{"compound": "ML MoSi₂N₄/Pb(111)", "method": "ML-r2SCAN+rVV10 with HSE06 band edges", "remark": "this method failed a lab check", "n-SBH [eV]": 0.11}
{"compound": "ML SnSe₂/NbS₂", "method": "ML-r2SCAN+rVV10 with HSE06 band edges", "remark": "this method failed a lab check", "n-SBH [eV]": 0.98}
{"compound": "ML ZrSe₂/TiS₂", "method": "ML-r2SCAN+rVV10 with HSE06 band edges", "remark": "this method failed a lab check", "n-SBH [eV]": 0.88}
{"compound": "ML MoSSe (Se side down)/In(101)", "method": "ML-r2SCAN+rVV10 with HSE06 band edges", "remark": "this method failed a lab check", "n-SBH [eV]": 0.55}